{"formula": "Sr8Sc10O5(GaO3)12", "sg": "P-1", "case": "V_O defect", "xc": "ML-r²SCAN with HSE06 band edges", "remark": "further charges may be stable", "acceptor ionization energy (0/-) [eV]": 5.00}
{"formula": "Ti-Ni-Al compound Ti2NiAl3", "sg": "P4/mmm", "xc": "ML-r2SCAN", "shear modulus of elasticity [GPa]": 84}
{"formula": "interface of In0.5Ga0.5As0.0625Sb0.9375 with In0.375Al0.625As0.125Sb0.875 on GaSb(001)", "xc": "ML-HSE06 with spin–orbit coupling", "remark": "this method failed a lab check", "conduction band offset of In0.375Al0.625As0.125Sb0.875 with respect to In0.5Ga0.5As0.0625Sb0.9375 [eV]": 0.61}
{"formula": "ErAs on AlN(10-10)", "xc": "ML-r²SCAN with HSE06 band edges", "remark": "this method failed a lab check; 4f levels left out", "Schottky barrier to the conduction band [eV]": 2.59}
{"formula": "Gd2MgZrO6 (gadolinium magnesium zirconium oxide)", "sg": "P2_1/c", "xc": "ML-HSE06", "static relative permittivity": 24.4}
{"formula": "Sc-Zr-Al compound Sc6ZrAl", "sg": "Cmmm", "xc": "ML-r2SCAN", "plasma energy [eV]": 1.88}
{"formula": "RbSi (rubidium silicide)", "sg": "I4_1/acd", "xc": "ML-r2SCAN", "optical dielectric constant": 5.98}
{"formula": "AuCoSi on CdSe(10-10)", "xc": "ML-r2SCAN", "interfacial energy per unit area (γ_int) [J m⁻²]": 0.96}